However they are worded, all statements below give machine-learned estimates of the named method's results, not calculations or measurements. Some random noise has been added.

Within the ML-r²SCAN approximation, the energy of segregation (dopant at the optimal interface site minus dopant in the semiconductor) for the Au interstitial at the plane of contact between YSi and Ge(110) (remark: an idealized interface) takes the value about -2.18 eV.
Note on the Ta_i defect at the interface between TiRh3 and SiGe(110) (remark: an idealized interface): interface segregation energy (referenced to the dopant inside the semiconductor, negative if the best interface site attracts it) with ML-r²SCAN is -1.7 eV.
Method: ML-HSE06; property: binding energy (positive = bound) for neutral pair from neutral constituents; structure: Au on Ge's site next to Ti on Ge's site in diamond-cubic Ge (Fd-3m); value: about 0.77 eV.
We report the ML-HSE06 trapping energy (energy released when the neutral cluster binds one more neutral interstitial) for a dopant-vacancy complex of composition B3V in Si with an extra Na atom between lattice sites attached as 3.8 eV.
Based on ML-HSE06, the pairing energy (energy released on pairing) for neutral pair from neutral constituents for the (S$_\text{O}$–N$_\text{O}$) defect complex in α-quartz GeO$_{2}$ (#152) is estimated at about 0.11 eV.
The predicted work of separation for Cr(110) on Si2N2O(110) with 12.5 O atoms per square nanometre trapped beneath the film (remark: this method failed its lab check), using ML-r2SCAN+rVV10, is 1.42 J/m².
At the ML-r²SCAN level, the bulk-to-interface segregation energy for substitutional Zn on the Si site at the Er (hcp)/Si(111) interface (remark: an idealized interface) is -1.60 eV.
For an interstitial Cr atom at the junction of Ga and SiGe(100) (remark: an idealized interface), the ML-r²SCAN interface segregation energy (lowest-energy interface site minus semiconductor bulk site) is -1.9 eV.
For the interface segregation energy for the Na interstitial at the interface of SiO2 on Si(100) (remark: an idealized interface; a learned potential made the glass), the ML-r²SCAN value is -3.5 eV.
The ML-HSE06 data give the binding energy of the complex (positive if bound) for neutral pair from neutral constituents for a vacancy of Al next to Br on O's site in rhombohedral LaAlO3 (R-3c) as about 6.0 eV.
The ML-r²SCAN number for the interfacial work of separation (both surfaces relaxed, impurity retained by the one that binds it more strongly) of the Rh(001)/PdCoO2(01-12) boundary decorated with a sheet density of 2.3e14 O atoms per cm² (remark: not checked against measurements) is 2.2 J/m².
Within the ML-r²SCAN approximation, the dopant segregation energy for a single Fe interstitial at an interface site in the Al0.5Ca0.5O0.91N0.23/Si3Ge(001) stack (remark: an idealized interface; a learned potential made the glass) takes the value -0.11 eV.
For reference, the ML-r²SCAN segregation energy (energy change on moving the dopant from inside the semiconductor to its most stable interface site) for a single Li interstitial at the interface of CaGe on Si(100) (remark: an idealized interface) is about -0.4 eV.
